silver(111) on YLF(101) (scheelite structure)
functional: ML-r²SCAN+rVV10 with HSE06 band edges
E<sub>c</sub> − E<sub>F</sub> at the interface: 4.19 eV

rhodium(001) on BaO-terminated barium titanate (001) (cubic perovskite structure)
functional: ML-r²SCAN+rVV10 with HSE06 band edges
E<sub>c</sub> − E<sub>F</sub> at the interface: 1.50 eV

Bi(0001) on ZrO2(−111) (baddeleyite structure)
functional: ML-r²SCAN+rVV10 with HSE06 band edges
E<sub>c</sub> − E<sub>F</sub> at the interface: 1.51 eV

AgMg(110) on strontium hafnate (001) (orthorhombic perovskite structure)
functional: ML-r²SCAN+rVV10 with HSE06 band edges
E<sub>c</sub> − E<sub>F</sub> at the interface: 1.55 eV

Ce(001) on MgWO4(010) (wolframite structure)
functional: ML-r²SCAN+rVV10 with HSE06 band edges
E<sub>c</sub> − E<sub>F</sub> at the interface: 0.46 eV

nickel(001) on gallium oxide (010) (β-gallia structure)
functional: ML-r²SCAN+rVV10 with HSE06 band edges
E<sub>c</sub> − E<sub>F</sub> at the interface: 1.12 eV

bismuth(0001) on Sn-terminated strontium stannate (010) (orthorhombic perovskite structure)
functional: ML-r²SCAN+rVV10 with HSE06 band edges
E<sub>c</sub> − E<sub>F</sub> at the interface: 1.00 eV

aluminum(001) on strontium fluoride (111) (fluorite structure)
functional: ML-r²SCAN+rVV10 with HSE06 band edges
E<sub>c</sub> − E<sub>F</sub> at the interface: 2.70 eV

tantalum(110) on calcium stannate (001) (orthorhombic perovskite structure)
functional: ML-r²SCAN+rVV10 with HSE06 band edges
E<sub>c</sub> − E<sub>F</sub> at the interface: 0.15 eV

palladium(001) on Li-terminated lithium aluminate (101) (γ-LiAlO2 structure)
functional: ML-r²SCAN+rVV10 with HSE06 band edges
E<sub>c</sub> − E<sub>F</sub> at the interface: 3.20 eV

Pt(111) on LaAlO3(10−10) (rhombohedral perovskite structure)
functional: ML-r²SCAN+rVV10 with HSE06 band edges
E<sub>c</sub> − E<sub>F</sub> at the interface: 2.81 eV

Rh(001) on Ga2O3(0001) (corundum structure)
functional: ML-r²SCAN+rVV10 with HSE06 band edges
E<sub>c</sub> − E<sub>F</sub> at the interface: 1.87 eV

CuAu(101) on lanthanum indate (100) (orthorhombic perovskite structure)
functional: ML-r²SCAN+rVV10 with HSE06 band edges
E<sub>c</sub> − E<sub>F</sub> at the interface: 1.82 eV

Ga(010) on C(110) (diamond structure)
functional: ML-r²SCAN+rVV10 with HSE06 band edges
E<sub>c</sub> − E<sub>F</sub> at the interface: 4.10 eV

CuPd(110) on K-ended KMgF3(001) (cubic perovskite structure)
functional: ML-r²SCAN+rVV10 with HSE06 band edges
E<sub>c</sub> − E<sub>F</sub> at the interface: 5.57 eV

vanadium(110) on disilicon dinitride oxide (110) (sinoite structure)
functional: ML-r²SCAN+rVV10 with HSE06 band edges
E<sub>c</sub> − E<sub>F</sub> at the interface: 3.51 eV